Surrogate-model predictions

Crystal & Space group & Case & Theory & Remark & Trap level E$_{t}$ − E$_{v}$ (+1/0) [eV] \\
\hline
Zn$_{2}$HgSe$_{3}$ & Cc, monoclinic & point defect Er$_{\mathrm{Hg}}$ & ML-r2SCAN+rVV10 with HSE06 band edges & further charges may be stable; 4f levels left out & 1.41 \\
Zn$_{2}$MgS$_{3}$ & Cc, monoclinic & point defect Zn$_{\mathrm{S}}$ & ML-HSE06 & further charges may be stable & 2.24 \\
silver gallium ditelluride & I$\bar{4}$2d, tetragonal & point defect Ga$_{\mathrm{i}}$ & ML-r2SCAN+rVV10 with HSE06 band edges & further charges may be stable & 1.24 \\
Cd$_{18}$ZrHf$_{3}$Ba$_{6}$O$_{32}$ & Cm, monoclinic & point defect O$_{\mathrm{i}}$ & ML-r2SCAN with HSE06 band edges & further charges may be stable & 0.67 \\
strontium magnesium tungstate & I4/m, tetragonal & point defect Al$_{\mathrm{Mg}}$ & ML-r2SCAN with HSE06 band edges & further charges may be stable & 3.94 \\
KBaCdPTe & Cmc21 & Gd on Te's site & ML-r2SCAN with HSE06 band edges & further charges may be stable; 4f levels left out & 0.90 \\
cobalt phosphosulphide & P2$_{1}$/c, monoclinic & point defect Va$_{\mathrm{S}}$ & ML-r2SCAN with HSE06 band edges & further charges may be stable & 0.60 \\
indium mononitride & F$\bar{4}$3m, cubic & point defect Sn$_{\mathrm{In}}$ & ML-r2SCAN with HSE06 band edges & further charges may be stable & 0.48 \\
NaLaTa2O7 & Ima2 & O vacancy & ML-r2SCAN with HSE06 band edges & further charges may be stable & 4.31 \\
ZnHgS$_{2}$ & Pna2$_{1}$, orthorhombic & point defect S$_{\mathrm{Zn}}$ & ML-r2SCAN+rVV10 with HSE06 band edges & further charges may be stable & 0.73 \\
Zr$_{3}$HfO$_{8}$ & P1, triclinic & point defect N$_{\mathrm{O}}$ & ML-r2SCAN with HSE06 band edges & further charges may be stable & 1.77 \\
MgCeN$_{2}$ & Pnma, orthorhombic & point defect Ce$_{\mathrm{i}}$ & ML-r2SCAN with HSE06 band edges & further charges may be stable & 1.85 \\